# Properties predicted by machine learning for materials that may not exist (not calculations)

Calculations on monoclinic La2GaCrO6 in C2/m with ML-r²SCAN+U yield a predicted band gap of 3.08 eV.
Calculations on orthorhombic LaP3N6 in Pbca with ML-r²SCAN+rVV10 yield a predicted band gap of 3.75 eV.
Calculations on rhombohedral Zn15GeSe6S10 in R3m with ML-r²SCAN+rVV10 yield a predicted band gap of 1.43 eV.
Calculations on monoclinic Li2Sc6Sb2S7 in P21/c with ML-r2SCAN yield a predicted band gap of 0.15 eV.